PdTa8 (301) (I4/mmm, #139) by ML-r2SCAN+rVV10 → specific surface energy 2.84 J m⁻²
UDyN2 (0001) (R-3m, #166) by ML-r²SCAN → specific surface energy 2.28 J m⁻²
Cu4Au5Si4 (110) (I4/m, #87) by ML-r²SCAN → specific surface energy 0.81 J m⁻²
MnCuTeO6 (211) (P42nm, #102) by ML-r²SCAN → specific surface energy 1.04 J m⁻²